Estimates for ideal, clean interfaces

* film of cubic YH₂ (110) on tetragonal SrS₂ (001): ML-predicted r2SCAN+rVV10 (remark: this method failed a lab check: work of separation) work of separation 2.5 J/m²
* film of rhombohedral Ga₂O₃ (0001) on rhombohedral CdCl₂ (0001): ML-predicted r2SCAN+rVV10 work of separation 0.3 J/m²
* CuAu (101)/Ga₂O₃ (112̄0) (corundum structure) interface: ML-predicted r2SCAN+rVV10 (remark: this method failed a lab check: a work of adhesion's change between two substrates) work of separation 1.3 J/m²
* film of cubic LaRh₂ (110) on orthorhombic LaGaO₃ (001): ML-predicted r2SCAN+rVV10 (remark: this method failed a lab check: work of separation) work of separation 1.8 J/m²
* film of trigonal HfTe₂ (0001) on L12 VRh₃ (110): ML-predicted r2SCAN+rVV10 work of separation 1.6 J/m²
* film of cubic MgRh₂O₄ (111) on hexagonal Ba₄Ta₂O₉ (0001): ML-predicted r2SCAN+rVV10 work of separation 1.9 J/m²
* film of cubic ZrB₁₂ (100) on Cu3Au-type VIr₃ (100): ML-predicted r2SCAN+rVV10 work of separation 6.1 J/m²
* Pm-3m LaB6(111) on P-3m1 HfSe2(0001): ML-predicted r2SCAN+rVV10 (remark: this method failed a lab check: work of separation) work of separation 0.4 J/m²
* P63/mmc Ti(0001) on Pm-3m NdB6(111): ML-predicted r2SCAN+rVV10 work of separation 3.9 J/m²
* film of tetragonal HfH₂ (112) on rutile-type IrO₂ (110): ML-predicted r2SCAN+rVV10 work of separation 4.1 J/m²
* film of cubic AgBr (111) on antifluorite Be₂C (111): ML-predicted r2SCAN+rVV10 work of separation 0.7 J/m²
* film of hexagonal Zr (101̄0) on chalcopyrite AgGaTe₂ (101): ML-predicted r2SCAN+rVV10 (remark: this method failed a lab check: work of separation) work of separation 2.5 J/m²
* film of γ-Sr₂GeSe₄ (010) on tetragonal Cu₂ZnGeS₄ (110): ML-predicted r2SCAN+rVV10 work of separation 1 J/m²
* film of orthorhombic Pd₃S (001) on cubic YB₁₂ (110): ML-predicted r2SCAN+rVV10 work of separation 3.1 J/m²
* P6/mmm YCo5(0001) on R-3 ZnTiO3(0001): ML-predicted r2SCAN+rVV10 (remark: this method failed a lab check: work of separation) work of separation 2.1 J/m²
* film of TiAl3-type NbGa₃ (101) on cubic HoTl (111): ML-predicted r2SCAN+rVV10 work of separation 2.7 J/m²
* film of cubic SrPd₂ (110) on orthorhombic ZnAs (010): ML-predicted r2SCAN+rVV10 (remark: this method failed a lab check: work of separation) work of separation 2.1 J/m²
* film of cubic TiW (111) [bcc (111)] on trigonal Sc₂C (0001): ML-predicted r2SCAN+rVV10 work of separation 3 J/m²
* film of orthorhombic WP₂ (010) on wurtzite-stannite Cu₂MgSiS₄ (010): ML-predicted r2SCAN+rVV10 (remark: this method failed a lab check: work of separation) work of separation 0.4 J/m²
* film of hexagonal Co (0001) on Fe2P-type Pd₂Si (101̄0): ML-predicted r2SCAN+rVV10 work of separation 3.4 J/m²
* film of hexagonal MoN (112̄0) on trigonal PtSe₂ (0001): ML-predicted r2SCAN+rVV10 work of separation 1.3 J/m²
* P63/mmc Ti2InN(0001) on Fm-3m ZrO2(111): ML-predicted r2SCAN+rVV10 (remark: this method failed a lab check: work of separation) work of separation 2.5 J/m²
* film of cubic RuAl (110) on CsCl-type HoRh (111): ML-predicted r2SCAN+rVV10 work of separation 3.5 J/m²
* film of hexagonal NiSb (101̄0) on fcc Cu (111): ML-predicted r2SCAN+rVV10 work of separation 1.8 J/m²
* film of monoclinic Ti₈Se₃ (001) on cubic Ca (111): ML-predicted r2SCAN+rVV10 work of separation 1.7 J/m²
* P42/mnm IrO2(101) on Cmcm VB(010): ML-predicted r2SCAN+rVV10 work of separation 5.2 J/m²
* R-3m Ba3V2O8(0001) on Pn-3m Cu2O(111): ML-predicted r2SCAN+rVV10 work of separation 1 J/m²
* film of tetragonal Pt₂Si (100) on rhombohedral NaRhO₂ (101̄4): ML-predicted r2SCAN+rVV10 (remark: this method failed a lab check: work of separation) work of separation 1.6 J/m²
* film of calcium ferrite-type SrIn₂O₄ (001) on orthorhombic AlGaN₂ (010) [wurtzite (10-10)]: ML-predicted r2SCAN+rVV10 work of separation 2 J/m²
* Co (0001)/Mo₂B (101) (CuAl2 structure) interface: ML-predicted r2SCAN+rVV10 (remark: this method has passed no lab check, and failed one on pairs that react) work of separation 4.5 J/m²
* film of orthorhombic Nb₂C (100) on NaCl-type HoN (100): ML-predicted r2SCAN+rVV10 (remark: this method failed a lab check: work of separation) work of separation 2.7 J/m²
* film of orthorhombic Ru₄Si₃ (001) on cubic BaSnO₃ (100): ML-predicted r2SCAN+rVV10 (remark: this method failed a lab check: work of separation) work of separation 2 J/m²